Surrogate-model predictions

| crystal | method | work of separation W_sep [J/m²] |
|---|---|---|
| KErS2(0001) [R-3m]/bismuth oxysulfide (021) [Pnnm] interface | ML-r²SCAN+rVV10 | 0.6 |